Estimated by a model fitted to DFT

compound; method; remark; work of separation [J/m²]
silver(100) deposited on magnesium germanium phosphide (110); ML-estimated r2SCAN+rVV10; this method failed a lab check: work of separation; 1.3
nickel monoaluminide (110) deposited on Pt₂Ge₃(001); ML-estimated r2SCAN+rVV10; -; 2.2
P4/mmm FePd(101) on P63/mmc Ho(10-11); ML-estimated r2SCAN+rVV10; -; 3.3
Cu₃Al(001) deposited on ZrNi₃(10-11); ML-estimated r2SCAN+rVV10; -; 4.1
Zr₅Te₄(110) deposited on lead(100); ML-estimated r2SCAN+rVV10; -; 0.7
Ti₃O(0001) deposited on zirconium dihydride (101); ML-estimated r2SCAN+rVV10; -; 3.1
magnesium metavanadate (10-1) deposited on potassium tantalate (110); ML-estimated r2SCAN+rVV10; -; 0.7
yttrium fluoride (010) deposited on LaAsTe(101); ML-estimated r2SCAN+rVV10; -; 0.7